Crystal  Symmetry  Case  Functional  Remark  Result
trigonal MgBr2(0001)/NaCl-type KI(100) heterojunction  -  -  ML-r²SCAN+rVV10 with HSE06 band edges  -  valence-band edge of MgBr2 above that of KI -1.97 eV
Fe3Co2NiGe2  P-4m2  -  ML-r2SCAN  -  E_form -0.16 eV/atom
SiC  R3m  (10-10) surface  ML-r2SCAN  -  surface formation energy 3.37 J/m²
Sb in Au at 900 K  -  -  ML-r2SCAN  -  grain-boundary segregation free energy ΔG_seg -0.33 eV
Al0.5Ga0.5As/Al0.875Ga0.125As0.8125P0.1875 on GaAs(110)  -  -  ML-HSE06+SOC  this method failed a lab check  valence-band edge of Al0.5Ga0.5As above that of Al0.875Ga0.125As0.8125P0.1875 0.29 eV
orthorhombic BaSrZnS3(210) surface  Pnma  -  an ML model of the study of adsorption in HSE06 (starting from r²SCAN's structures)  -  ΔE_F* (HSE06) 0.55 eV
Sr2Sb  R-3m  -  ML-r2SCAN  -  shear elastic modulus 10.6 GPa
monoclinic Ag4CdGe2O7(100) surface  Cc  -  ML-r²SCAN+rVV10  -  surface formation energy 0.78 J/m²
YTiVO6  P21/c  neutral O vacancy, O-rich  ML-r²SCAN+U  -  defect formation energy 3.88 eV
tetragonal V6CrIr(102) surface  I4/mmm  -  ML-r2SCAN  -  surface formation energy 3.11 J/m²
amorphous Bi39Sb14Se47 (at.%)  -  -  ML-r2SCAN  a learned potential made the glass  ε_s 33.4
cubic W (tungsten)  Im-3m  single rhenium impurity atom  ML-r2SCAN  -  ΔH_sol (elemental solute reference) 0.24 eV